# Predictions of a model fitted to DFT for possibly hypothetical materials

- Ca8BiMo15O32 (C2/m): ML-r2SCAN+U and HSE06 static dielectric constant ε0 11
- NbS4 (C2/c), point defect Ge_S: ML-r2SCAN+rVV10 with HSE06 band edges (remark: further charges may be stable) (0/-1) level relative to the valence band maximum 0.9 eV
- MgGeAsP (I212121), neutral Ge vacancy, Ge-rich: ML-r2SCAN+rVV10 ΔEf 2.2 eV
- K3SrBaY3Mn4O16 (P21/m): ML-r2SCAN formation enthalpy -2.7 eV/atom
- Fd-3m C(110) on Fm-3m Li2S(111): ML-r2SCAN+rVV10 with HSE06 band edges valence band offset of C with respect to Li2S -1.1 eV
- Sc5O (C2/c), (100) surface: ML-r2SCAN WF 3.3 eV
- Mg2ZrV2O6 (Pnma): ML-r2SCAN+U formation enthalpy -2.9 eV/atom
- Ag2NpW3O12 (R-3m): ML-r2SCAN valence-band hole effective mass 6 m0
- InBiO3 (Pnma): ML-r2SCAN (remark: without LO-TO splitting) highest optical phonon frequency at Γ 583 cm^-1
- FrTaTeO6 (Imma): ML-r2SCAN valence-band hole effective mass 2.5 m0
- PdCl6Si14 (P21/c): ML-HSE06 estimated band gap 1.3 eV
- CdZnS2 (I-42d), point defect In_Cd: ML-r2SCAN+rVV10 with HSE06 band edges (remark: further charges may be stable) (+1/0) level relative to the valence band maximum 2.6 eV